Surrogate-model predictions

Crystal; Theory; Remark; W_sep [J/m2]
P6/mmm YSi2(10-10) on Fm-3m Pt(111); ML-estimated r2SCAN+rVV10; -; 4.17
hexagonal NbSe2 (0001) covered by cubic NdS (100); ML-estimated r2SCAN+rVV10; -; 1.27
TiO2 (100) [P4_2/mnm] covered by trigonal HfTe2 (0001); ML-estimated r2SCAN+rVV10; this method failed a lab check: work of separation; 0.25
monoclinic ZrTe3 (001) covered by tetragonal Sn (110); ML-estimated r2SCAN+rVV10; -; 0.53
trigonal BaMg2P2 (0001) covered by orthorhombic ZrSi2 (001); ML-estimated r2SCAN+rVV10; this method failed a lab check: work of separation; 1.02
Pmmn RuB2(001) on P6/mmm YCu5(10-10); ML-estimated r2SCAN+rVV10; -; 3.39
cubic SmRh (100) covered by orthorhombic Mo2C (101); ML-estimated r2SCAN+rVV10; -; 4.4
hexagonal NiSb (10-10) covered by orthorhombic ScGe (111); ML-estimated r2SCAN+rVV10; -; 1.22
Sc (0001)/B-terminated Mo2B (001) (CuAl2 structure) interface; ML-estimated r2SCAN+rVV10; this method has passed no lab check, and failed one on pairs that react; 4.2
cubic CdSe (110) covered by orthorhombic NiSi (001); ML-estimated r2SCAN+rVV10; this method failed a lab check: work of separation; 1.01
orthorhombic RuAs2 (010) covered by orthorhombic Y3Ge5 (011); ML-estimated r2SCAN+rVV10; this method failed a lab check: work of separation; 1.87
monoclinic ZrSe3 (001) covered by monoclinic Cu2GeS3 (010); ML-estimated r2SCAN+rVV10; -; 0.39
tetragonal TiH2 (101) covered by cubic Pt (100); ML-estimated r2SCAN+rVV10; -; 4.27
rhombohedral Ba3Nb2O8 (01-12) covered by cubic BaSnO3 (110); ML-estimated r2SCAN+rVV10; -; 1.39
cubic HfO2 (111) covered by hexagonal Ru (0001); ML-estimated r2SCAN+rVV10; this method failed a lab check: work of separation; 1.41
cubic LaAlO3 (110) covered by cubic HoS (100); ML-estimated r2SCAN+rVV10; this method failed a lab check: work of separation; 1.32
I4/mmm In(001) on R-3 Y6WO12(11-20); ML-estimated r2SCAN+rVV10; this method failed a lab check: work of separation; 0.8
orthorhombic KAuO2 (001) covered by orthorhombic BaZnOS (110); ML-estimated r2SCAN+rVV10; -; 0.49
Fd-3m ZnRh2O4(110) on R-3m RbHoSe2(10-14); ML-estimated r2SCAN+rVV10; -; 1.44
monoclinic BiSe2 (10-1) covered by hexagonal NbB2 (10-11); ML-estimated r2SCAN+rVV10; this method failed a lab check: work of separation; 1.46
orthorhombic RuP2 (010) covered by orthorhombic Bi2TeO5 (100); ML-estimated r2SCAN+rVV10; -; 0.72
I4/mmm ZrH2(101) on P42/nmc Nb4O5(201); ML-estimated r2SCAN+rVV10; -; 2.55
rhombohedral BaSiF6 (11-20) covered by monoclinic As2Se3 (010); ML-estimated r2SCAN+rVV10; -; 0.24
rhombohedral CdCN2 (01-12) covered by cubic YIr2 (111); ML-estimated r2SCAN+rVV10; this method failed a lab check: work of separation; 1.79